According to ML-r2SCAN with HSE06 band edges, a Ni2Si/SiGe (100) stack (remark: this method failed a lab check) has a ΦBn of 0.71 eV.
At the ML-r2SCAN with HSE06 band edges level, a Pt2Ga3/CdS (10-10) stack (remark: this method failed a lab check) shows a ΦBn of 0.32 eV.
At the ML-r2SCAN with HSE06 band edges level, a Mo2B/BP (001) stack (remark: this method failed a lab check) shows a ΦBn of 1.19 eV.
According to ML-r2SCAN with HSE06 band edges, MoNi3 on GaN(0001) (remark: this method failed a lab check) has a ΦBn of 1.01 eV.
According to ML-r2SCAN with HSE06 band edges, TiPdGe on ZnTe(110) (remark: this method failed a lab check) has a ΦBn of 1.03 eV.
At the ML-r2SCAN with HSE06 band edges level, an Ag3Sb/GaAs (100) stack (remark: this method failed a lab check) shows a ΦBn of 0.85 eV.
According to ML-r2SCAN with HSE06 band edges, PdBi2 on Ge(110) (remark: this method failed a lab check) has a ΦBn of 0.63 eV.
According to ML-r2SCAN with HSE06 band edges, a Hf2Cu/Si (100) stack, with S segregation (remark: this method failed a lab check) has a ΦBn of 0.30 eV.
At the ML-r2SCAN with HSE06 band edges level, Pt3Zn on 6H-SiC(000-1) (remark: this method failed a lab check) shows a ΦBn of 0.86 eV.
According to ML-r2SCAN with HSE06 band edges, a La5Si3/SiGe (110) stack (remark: this method failed a lab check) has a ΦBn of 0.66 eV.
At the ML-r2SCAN with HSE06 band edges level, ZrIr3 on AlGaN2(10-10) (remark: this method failed a lab check) shows a ΦBn of 2.11 eV.
According to ML-r2SCAN with HSE06 band edges, a HfPt3/Ga2AsP (001) stack (remark: this method failed a lab check) has a ΦBn of 1.05 eV.
At the ML-r2SCAN with HSE06 band edges level, a CaSn3/3C-SiC (100) stack (remark: this method failed a lab check) shows a ΦBn of 0.29 eV.
According to ML-r2SCAN with HSE06 band edges, Ni5Ga3 on AlAs(110) (remark: this method failed a lab check) has a ΦBn of 0.81 eV.
At the ML-r2SCAN with HSE06 band edges level, a Hf5Si3/β-Ga2O3 (001) stack (remark: this method failed a lab check) shows a ΦBn of -0.06 eV.
At the ML-r2SCAN with HSE06 band edges level, a RhPb/4H-SiC (0001) stack (remark: this method failed a lab check) shows a ΦBn of 1.31 eV.
At the ML-r2SCAN with HSE06 band edges level, a Rh2Sn/4H-SiC (000-1) stack (remark: this method failed a lab check) shows a ΦBn of 1.13 eV.
At the ML-r2SCAN with HSE06 band edges level, a Sc3CoC4/Si (111) stack, with Be segregation (remark: this method failed a lab check) shows a ΦBn of 0.44 eV.
According to ML-r2SCAN with HSE06 band edges, a Ni4B3/4H-SiC (000-1) stack (remark: this method failed a lab check) has a ΦBn of 1.14 eV.
According to ML-r2SCAN with HSE06 band edges, a ScAg/diamond (110) stack (remark: this method failed a lab check) has a ΦBn of 4.38 eV.
According to ML-r2SCAN with HSE06 band edges, a ScCu2Ga/ZnS (001) stack (remark: this method failed a lab check) has a ΦBn of 0.84 eV.
According to ML-r2SCAN with HSE06 band edges, a MoN/4H-SiC (0001) stack (remark: this method failed a lab check) has a ΦBn of 1.41 eV.
According to ML-r2SCAN with HSE06 band edges, a MgB2/CdZnTe2 (001) stack (remark: this method failed a lab check) has a ΦBn of 0.37 eV.
At the ML-r2SCAN with HSE06 band edges level, a TiSb/Si (100) stack, with H segregation (remark: this method failed a lab check) shows a ΦBn of 0.29 eV.